These calculated values have been blurred a little, so none is exact

Calculations on a Cd atom occupying a Ga site beside As on the N site in wurtzite GaN [P63mc] with approximate HSE06 (remark: As_N–Cd_Ga can rearrange into a lower defect) yield a binding energy with pair and constituents neutral of 1.06 eV. Calculations on Y in place of one Al atom beside substitutional Hf on the Al sublattice in wurtzite AlN with approximate HSE06 yield an energy of the 0/-1 transition above the valence band top of 5.28 eV. Calculations on Zn replacing an In atom beside Ti substituting for In in c-In2O3 with approximate HSE06 yield a binding energy (attraction positive) for Ti_In(+1) + Zn_In(-1) → Ti_In–Zn_In(0) of 0.78 eV. With approximate HSE06, we obtain for a nearest-neighbor pair of interstitial hydrogen and aluminum on the silicon site in orthorhombic Si2N2O a binding energy for all-neutral constituents of 5.33 eV.